Estimates from a network trained on simulations for known or invented materials

With ML-HSE06, we obtain for CaB2S4 (101) (space group #60) (from the bulk band edges) an ionization energy of 7.1 eV.
With ML-r2SCAN+rVV10 with HSE06 band edges, we obtain for monolayer MoSi2N4 on PdTe2 (remark: this method failed a lab check) an electron barrier of 1.1 eV.
With ML-DD-r2SCANH with spin-orbit coupling, we obtain for SrCd2O3 (space group #63) an estimated band gap of 2.6 eV.
With ML-r2SCAN, we obtain for Y2MgPd9 (space group #123) a bulk modulus of 138 GPa.